Machine-learning estimates for materials that may not exist.

ML-HSE gives CuTiTaO5 in Pnma, No. 62 a high-frequency dielectric constant of 4.46.

ML-r2SCAN+rVV10 with HSE06 band edges gives I41md TaAs(103) on top of R-3m Bi2Te2Se(0001) (remark: this method failed a lab check) an n-SBH of -0.62 eV.

ML-r²SCAN gives V3AlRh8 in P-6m2, No. 187 a K0 of 253 GPa.

ML-r2SCAN with HSE06's shift predicts that amorphous Ge24Te58Se18 (remark: a learned potential made the glass; this method failed a lab check) has a predicted Tauc gap of 0.76 eV.

ML-r2SCAN+rVV10 gives amorphous Hf0.75Ca0.25O1.75 (remark: a learned potential made the glass) a formation energy relative to the pure elements of -3.67 eV atom⁻¹.

ML-r2SCAN+rVV10 with HSE06 band edges gives Cu3Au(111) on top of LaScO3(100) (orthorhombic perovskite type) an n-SBH of 2.62 eV.

ML-r²SCAN gives a neutral P vacancy in MgP2O6 in R3 (P-rich) an E_form of 11.78 eV.

ML-r²SCAN gives a neutral vacant Sc site (Va_Sc) in Sc2O(TeO3)2 in C2/c, No. 15 (Sc-rich) an E_form of 12.73 eV.

ML-r²SCAN gives Sr7Mg3Ge2O14 in C2 a predicted bandgap energy of 3.85 eV.

ML-HSE06+SOC gives the In0.3125Ga0.6875As0.3125Sb0.6875–In0.5625Al0.4375As0.5Sb0.5 heterointerface on a (001) InAs substrate (remark: this method failed a lab check) a conduction band step from In0.3125Ga0.6875As0.3125Sb0.6875 to In0.5625Al0.4375As0.5Sb0.5 of 0.30 eV.

ML-HSE gives Li2CaGa6Te2 in Aea2, No. 41 a predicted bandgap energy of 0.00 eV.

ML-RPBE gives a (113) slab of La2MnZnN in P4/mmm, No. 123 a ΔE_H (RPBE) of -0.56 eV.

ML-HSE gives a Ca-on-Cs antisite defect (Ca_Cs) in CsCaP in P4/nmm, No. 129 (remark: further charges may be stable) an acceptor level (0/1-) above Ev of 2.32 eV.

ML-HSE gives SrSn3Se4 in Pmm2, No. 25 a predicted bandgap energy of 0.52 eV.

ML-r²SCAN gives amorphous Ga96Sr4 oxide (remark: a learned potential made the glass) a predicted band gap (tail states included) of 3.15 eV.

ML-r²SCAN predicts that OsSi15C16 in Cm, No. 8 has a shear elastic modulus of 180 GPa.

ML-r²SCAN predicts that Au with Cu in solid solution (700 K) has a free energy of solute segregation to grain boundaries of -0.15 eV.

ML-r²SCAN predicts that CsGaBr3 in P21/c (temperature: 300) has a Tr(κL)/3 of the isotopically pure material at room temperature (BTE, r2SCAN functional) of 0.240 W/(m·K).

ML-r2SCAN+rVV10 predicts that K2AgSb in Cmcm has a me* of 0.41 m0.

ML-r²SCAN predicts that PdHf7O16 in C2/c, No. 15 has a predicted bandgap energy of 2.11 eV.

ML-r2SCAN+D3 gives amorphous Ge0.11Si0.11Te0.41Se0.37 (remark: a learned potential made the glass) an energy of formation (E_form) of -0.10 eV atom⁻¹.

an ML model of the study of a defect (r2SCAN, against HSE06's band edges) predicts that a Zn interstitial defect (Zn_i) in magnesium titanium trioxide in R-3, No. 148 (remark: further charges may be stable) has a formation energy of the defect with the Fermi level at mid-gap, under growth conditions that favour it of 0.18 eV.

ML-r2SCAN+rVV10 with HSE06 band edges predicts that I-42m Cu2CdGeTe4(001) with a P63/mmc MoTe2(0001) overlayer has a valence band step from Cu2CdGeTe4 to MoTe2 of -0.59 eV.

ML-r2SCAN+rVV10 predicts that amorphous Al0.41Zr0.39Ga0.13Ba0.07O1.66 (remark: a learned potential made the glass) has an elastic modulus of 123 GPa.